These calculated values have been blurred a little, so none is exact.

The approximate HSE06 functional places the E_c − ε(+1/0) for a P antisite on the In site neighboring Be at the In position in zinc-blende InP at about 0.22 eV.
We consider Ti at the Hf position neighboring Si at the Hf position in o-HfO₂ (Pca2₁), for which the approximate HSE06 E_c − ε(-2/-3) is 0.8 eV.
The approximate HSE06 functional places the E_c − ε(+1/0) for C on Si's site next to Mg on Si's site in alpha-quartz SiO2 (P3221) (remark: the host may rearrange around C_Si–Mg_Si(+1); C_Si–Mg_Si can rearrange into a lower defect) at 6.37 eV.
The predicted E_c − ε(-1/-3) for interstitial F neighboring C at the O position in baddeleyite-type HfO₂ (remark: the host may rearrange around C_O–F_i(-1); C_O–F_i can rearrange into a lower defect), using approximate HSE06, is about 1.57 eV.
Property: E_c − ε(+3/0); system: Mg at the Ga position neighboring As at the N position in hexagonal GaN (remark: As_N–Mg_Ga(+3) has rearranged away from the named sites; As_N–Mg_Ga can rearrange into a lower defect); approximate HSE06 value: about 3.0 eV.
